Learned estimates of DFT results for real and hypothetical materials (not simulated directly)

Within ML-r2SCAN, CaLaY2Te4 (P2) is found to have an estimated bandgap of 0.00 eV.

monoclinic La2Zn6CuRh13 intermetallic (P2, #3) was studied in ML-r²SCAN-L, where its estimated bandgap equals 0.00 eV.

orthorhombic Ag2SiS3 (Pmma, #51) was studied in ML-r2SCAN, where its estimated bandgap equals 1.57 eV.

Within ML-r²SCAN+D4, Sc5AsS5 (C2/m) is found to have an estimated bandgap of 0.00 eV.